crystal & symmetry & case & functional & defect formation enthalpy ΔH_f [eV] \\
\hline
copper zinc silicon sulfide & P21/m & neutral V(S), S-rich chemical potentials & ML-r2SCAN & 2.88 \\
tetragonal calcium tungstate & - & neutral V(O), O-rich chemical potentials & ML-r2SCAN & 5.69 \\
LaGaIrO6 & P-31c & neutral V(O), O-rich chemical potentials & ML-r2SCAN & 2.74 \\
Sc6MoPdSO16 & R-3 & neutral V(Mo), Mo-rich chemical potentials & ML-r2SCAN & 11.74 \\